Estimated by a model fitted to DFT

Calculations on the silicon–lutetium complex (Si_O–Lu_Hf) in orthorhombic hafnium oxide HfO₂ [Pca2₁] with ML-HSE (remark: shallow levels aren't counted) yield a (2-/1-) thermodynamic transition level above the valence band edge of 3.63 eV.